Mn2SiF8 (C2/m); ML-r²SCAN+U; transverse sound speed 2.68 km/s
Ru3Ge4 (C2/m); ML-r²SCAN; transverse sound speed 2.93 km/s
CoGaZr3Mg (P-42m); ML-r²SCAN; transverse sound speed 2.71 km/s
Zn4Mg2La (Immm); ML-r²SCAN; transverse sound speed 2.25 km/s
Hg2Ta2Li2Sr4SbS10 (I-4); ML-r²SCAN+rVV10; transverse sound speed 1.63 km/s
Zn3Ga3Ca2 (I-4m2); ML-r²SCAN; transverse sound speed 2.51 km/s
InRhSe3 (Cmc21); ML-r²SCAN+rVV10; transverse sound speed 1.84 km/s
KNiIO6 (P312); ML-r²SCAN; transverse sound speed 2.83 km/s
AsS3O9 (Cc); ML-r²SCAN+U; transverse sound speed 1.89 km/s
NbVB2 (Amm2); ML-r²SCAN; transverse sound speed 5.71 km/s
RuZr6Si2 (P-62m); ML-r²SCAN; transverse sound speed 2.83 km/s
InBaP2N5 (P212121); ML-r²SCAN; transverse sound speed 3.46 km/s